According to an ML model of a dielectric-dependent hybrid + SOC, the BaTixGe1−xO3 (x = 0.5)/La0.5Bi0.5Ga0.25Sc0.75O3 interface grown on PbZr0.25Ge0.75O3(001) (remark: this method failed a lab check) has a band offset CBM(second layer) − CBM(first layer) of 0.34 eV.
According to ML-r2SCAN+rVV10 with HSE06 band edges, R-3m PdCoO2(01-15) on F-43m GaN(100), fit 2 (remark: this method failed a lab check) has a Schottky barrier to the conduction band of 1.32 eV.
At the ML-HSE06 hybrid DFT level, MgZrTlCrBr2Cl7 (P-1) shows an estimated band gap Eg of 2.88 eV.
At the ML-r2SCAN meta-GGA level, C in Ru at 500 K shows a free energy of grain boundary segregation of -1.09 eV.
At the ML-r2SCAN+U level, TlRuO4 (P21/c) (remark: without LO-TO splitting) shows a highest-frequency Γ mode without LO–TO splitting of 733 1/cm.
According to ML-r2SCAN meta-GGA, AgLiNa2F6 (Fm-3m) has an effective mass of holes of 4.5 m_e.
According to ML-r2SCAN meta-GGA, Ba10N5HF4 (R-3m) has an electron band mass of 0.86 m_e.
At the ML-r2SCAN meta-GGA level, the (10-11) surface of FeMo7Se16 (P-6m2) shows a surface energy σ of 0.82 J m⁻².